ML estimates for known or invented materials

[ML-r²SCAN+rVV10] cubic TiN(100)/tetragonal Zr3Si(100) junction (remark: this method failed a lab check): work of separation = 2.5 J/m²
[an ML model of a dielectric-dependent hybrid with spin–orbit coupling] KNbO3–LaAlxIn1−xO3 (x = 0.25) heterointerface, strained to BaTi0.25Ge0.75O3 (001) (remark: this method failed a lab check): electron barrier from the first layer into the second = 2.6 eV
[ML-r²SCAN] NaSi3BO8 (P-1): static dielectric constant = 5.7
[ML-r²SCAN with hybrid band edges] amorphous Zr1O0.8N0.8 on InAs (remark: a learned potential made the glass; this method failed a lab check): electron barrier = 1.9 eV